Approximate values: calculated results with some random noise added.

For the fluorine interstitial at the interface between In0.5Ga0.5As and the InP(001) substrate (1.43 × 10¹⁴ atoms per square centimeter), approximate HSE06 hybrid DFT gives the segregation energy from bulk InP as -0.1 eV.
The approximate HSE06 hybrid DFT metastable (+/0) donor level above the valence band for a P_Si-Zr_Si pair in quartz (SiO2) (P3221, #154) is 6.29 eV.
For a S_O-Si_Hf pair in m-HfO2 (remark: a level of S_O–Si_Hf may be missing), we find the approximate HSE06 hybrid DFT metastable (+/0) donor level below the conduction band to be 3.9 eV.
The valence band offset ΔE_v (positive if lower in the substrate) obtained with approximate r2SCAN+rVV10 with HSE06 band edges for I-42d ZnGeP2(110) on Pm-3m PbTiO3(110) is 1.41 eV.
Method: approximate r2SCAN+rVV10; property: work of interfacial separation; structure: CaWO4(001) (I41/a)/4H SiC(11-20); value: about 2.4 J m-2.
The valence band offset ΔE_v (positive if lower in the second layer) that approximate HSE06 + spin-orbit coupling assigns to the AlP/Al0.0625Ga0.9375As interface, pseudomorphic on AlP(001) is about -1.4 eV.
Question: For a Hf_Si-v_Si pair in beta-Si3N4 (remark: Hf_Si–v_Si(0) can rearrange into a lower defect; the host may rearrange around Hf_Si–v_Si(0); Hf_Si–v_Si can rearrange into a lower defect; v_Si can rearrange into a lower defect), what is the association energy for neutral pair from neutral constituents (isolated defects minus complex) in approximate HSE06 hybrid DFT? Answer: 1.8 eV.
Approximate r2SCAN meta-GGA | ruthenium containing dissolved carbon at 400 kelvin | ΔG_seg (bulk → GB) | -1.12 eV
Approximate r2SCAN meta-GGA | Hf on In's site next to W on In's site in InGaZnO4 (P2/m, an ordered alloy) (remark: Hf_In–W_In(+4) may not be converged) | (4+/3+) transition level above the valence band | about 0.93 eV
The short answer is that the approximate HSE06 hybrid DFT association energy for p-type limit, E_F = E_v (isolated defects minus complex) for a Be_B-C_B pair in cubic BN is 0.58 eV.
